These calculated values have been blurred a little, so none is exact

Formula & Symmetry & Case & Functional & Remark & Result \\
\hline
beta-Si$_{3}$N$_{4}$ & - & hafnium–phosphorus defect pair (Hf$_\text{Si}$–P$_\text{Si}$) & approximate HSE06 & - & (1−/3−) CTL below the CBM 1.33 eV \\
monoclinic ZrO$_{2}$ & P2$_{1}$/c & magnesium–nitrogen defect pair (Mg$_\text{Zr}$–N$_\text{O}$) & approximate HSE06 & - & (2+/1+) CTL below the CBM 3 eV \\
monoclinic HfO$_{2}$ & P2$_{1}$/c & barium–niobium defect pair (Ba$_\text{Hf}$–Nb$_\text{Hf}$) & approximate HSE06 & the host may rearrange around Ba_Hf–Nb_Hf(+2); a lower state of Ba_Hf–Nb_Hf(+2) may be missing; the host may rearrange around Ba_Hf–Nb_Hf(+1) & (2+/1+) CTL below the CBM 5.35 eV \\